{"compound": "Lu₁₂Zr₁₁PO₄₁N", "space_group": "Cm, No. 8", "system": "(301̄) surface", "method": "ML-r²SCAN", "surface energy [J/m2]": 1.1}